Formula & Symmetry & Functional & Result \\
\hline
tantalum thallium tungsten sulfide (Ta$_{7}$Tl$_{4}$WS$_{16}$) & C2/m, no. 12 & ML-r2SCAN+rVV10 & Fermi velocity v$_{F}$ (rms) 3.21 ×10⁵ m/s \\
La4RuCl12F2 & Cmmm & ML-r2SCAN+rVV10 & valence band DOS mass 13.0 m₀ \\
Ti-Al-Ni-Pt compound Ti$_{6}$AlNi$_{3}$Pt$_{6}$ & Cm, no. 8 & ML-r2SCAN & N(E$_{F}$) 0.564 per eV per atom \\
YF$_{3}$(010) [Pnma] with an InP(110) [F$\bar{4}$3m] overlayer & - & ML-r2SCAN+rVV10 with HSE06 band edges & conduction band lineup (film measured from the substrate) -3.48 eV \\